Estimates, from a fitted model

# ML-estimated lattice parameter a [nm]; ML-estimated average atomic volume [Å³/atom]; ML-estimated Debye temperature [kelvin]
Nd5Ga3 (P4/ncc): 0.826, 27.7, 210
tetragonal LiIn<sub>2</sub>AgS<sub>4</sub> (I-42d): 0.5821, 23.3, 240
hexagonal Be<sub>3</sub>CrN<sub>3</sub> (P6<sub>3</sub>/m): 0.6267, 7.98, 940
BaYMnO4 (I4/mmm): 0.4137, 13.77, 410
hexagonal Au(P<sub>2</sub>Rh<sub>3</sub>)<sub>2</sub> (P-6m2): 0.651, 13.95, 320
cubic ScRhO (P2<sub>1</sub>3): 0.4995, 12.66, 440
Sr5Cu2Ag (I4/mcm): 0.974, 34.8, 170
cubic CoSe<sub>0.4</sub>S<sub>1.6</sub> (Pa-3): 0.6019, 14.73, 430
hexagonal Er<sub>2</sub>PdAs<sub>2</sub> (P6<sub>3</sub>/mmc): 0.4273, 21.1, 260
trigonal Rb<sub>2</sub>Mg<sub>3</sub>SnAs<sub>4</sub> (P-3m1): 0.4569, 28.1, 250
CeCu5.07Al6.93 (I4/mmm): 0.766, 15.46, 420
LaAlSn (I41md): 0.4515, 26.5, 360
hexagonal CsTe<sub>3</sub>H<sub>3</sub>N<sub>3</sub>ClO<sub>3</sub> (P6<sub>3</sub>/mmc): 0.837, 18.42, 170
cubic SrAg<sub>3</sub> (Pm-3m): 0.5087, 23.2, 190
NdBiAu2 (Fm-3m): 0.645, 23.4, 140
ZnZrO3 (R-3c): 0.5185, 11.47, 520
InNi0.6Ge0.4 (P6/mmm): 0.5876, 18.21, 270
cubic Na<sub>3</sub>BiS<sub>3</sub> (P2<sub>1</sub>3): 0.896, 23.5, 230
Nb3Cd0.96B0.04 (Pm-3n): 0.5673, 18.30, 250
cubic Zr<sub>4</sub>Sn<sub>2</sub>O (Fd-3m): 1.025, 19.30, 260